Estimates for ideal, clean interfaces

Crystal & Method & Work of separation W_sep [J/m^2] \\
\hline
P6/mmm HfB2(0001) on P42/mnm TaO2(100) & estimated r²SCAN+rVV10 & 3.14 \\
PtSn (101̄1)/Au (110) & estimated r²SCAN+rVV10 & 2.31 \\
SrSi₆N₈ (100)/AgCd₂GaS₄ (100) & estimated r²SCAN+rVV10 & 1.81 \\
Cr₂AlC (101̄0)/Pa (110) & estimated r²SCAN+rVV10 & 3.47 \\